ML estimates for possibly hypothetical materials (not calculations).

At the ML-DFT (r2SCAN) level, SrAg2TiS4 (I222) shows a r2SCAN high-frequency relative permittivity of 7.90.
According to ML-DFT (r2SCAN), KLiNb2O4 (R-3m) has a high-frequency dielectric constant ε∞ of 7.58.
According to ML-DFT (r2SCAN), Tl3InCo2Te2Se4 (Amm2) has a high-frequency dielectric constant ε∞ of 12.5.
According to ML-hybrid DFT (HSE06), GdSc15O24 (I4/mmm) has a high-frequency dielectric constant ε∞ of 3.91.
According to ML-r2SCAN and r2SCAN+rVV10, MgTiTeO6 (P1) has a high-frequency dielectric constant ε∞ of 4.15.
At the ML-hybrid DFT (HSE06) level, LiPbZrVO6 (R3) shows a high-frequency dielectric constant ε∞ of 5.54.
At the ML-hybrid DFT (HSE06) level, Ca5Zn4V6O24 (I4122) shows a high-frequency dielectric constant ε∞ of 3.71.
According to ML-hybrid DFT (HSE06), aluminum telluride (R3) has a high-frequency dielectric constant ε∞ of 6.82.